Rough figures, taken from calculations and perturbed at random.

Note on P-3m1 CaMg2N2(0001) on P-3m1 CaMg2Sb2(0001): conduction-band edge of the film above that of the substrate with approximate r2SCAN+rVV10 with HSE06 band edges is 0.5 eV.
In the approximate dielectric-dependent hybrid with spin–orbit coupling description of the KSb₀.₅Ta₀.₅O₃/YLuO₃ heterojunction on a (001) KTa₀.₅Sb₀.₅O₃ substrate, the valence-band edge of the first layer above that of the second layer is about -0.4 eV.
With approximate HSE06, the pair binding energy (neutral pair from neutral constituents, positive = bound) for the complex formed by a H interstitial and P at the Te position in cubic zinc telluride (ZnTe) (F4̄3m) is 2.33 eV.
Within the approximate r²SCAN approximation, the segregation energy E_seg from the In₀.₅Al₀.₅As interior for silicon substituted for aluminum or indium at the interface between In₀.₅Al₀.₅As and the InP(001) substrate (1.43 × 10¹⁴ atoms per square centimeter) takes the value -0.3 eV.
